compound  symmetry  functional  width of the largest phonon bandgap [cm-1]
Ta2Nb2RhC3  Cmmm  ML-DFT-r2SCAN  204
KSrF3  Pnma, no. 62  ML-DFT-r2SCAN  27
Ca2Al2Ge2Te  P3m1, no. 156  ML-DFT-r2SCAN  22
LiLaO2  Pnma, no. 62  ML-DFT-r2SCAN  14